Estimates for ideal, clean interfaces

surrogate r2SCAN+rVV10 run on Fm-3m Pt(100) on I4/mmm VNi3(001) finished: work of separation = 5.88 J/m²